Machine-learning estimates for possibly hypothetical materials (not calculations):

We ran ML-r2SCAN+rVV10 on Pt(001) in contact with MoN(0001) (remark: this method failed a lab check) and found that its work of separation is 3.30 J/m².
When orthorhombic TiNb2C3 [Immm] is calculated with ML-r²SCAN, the orientation-averaged linear expansion coefficient α(300 K) is 6.2 ppm/K.